Estimates only: a machine-learned model predicted what each named method would give, and no value below is a calculation or measurement. Some random noise has been added.

Our ML-HSE06 estimate of the Eb (neutral pair from neutral constituents, energy cost of separating the pair) for the lithium-lithium pair (Li_i–Li_Ga) in zinc-blende GaSb (No. 216) is about 1.76 eV.
Estimated defect-pair binding energy for an added B atom on top of the layer immediately neighbouring Bi at a site normally held by Se in MoSe₂ monolayer (remark: all defects neutral) (ML-HSE06): about 1.97 eV.
The ML-HSE06 pair binding energy (positive = bound) for neutral pair from neutral constituents for the Sb_{O}–Ag_{i} pair in θ-Al2O3 is about 2.8 eV.
The binding energy (positive if they attract) (between neutral defects) for the Bi-Pt pair (Bi_N–Pt_Ga) in GaN, according to ML-HSE06, is 2.7 eV.
System: Ni on Al's site next to interstitial F in theta-Al2O3 (C2/m); functional: ML-HSE06; association energy for neutral pair from neutral constituents (> 0 is attractive): about 1.22 eV.
In ML-HSE06, the binding energy (neutral pair from neutral constituents, > 0 is attractive) associated with a defect pair of a substitutional O impurity at the N site and a substitutional S impurity at the N site in hexagonal BN is about 1.6 eV.
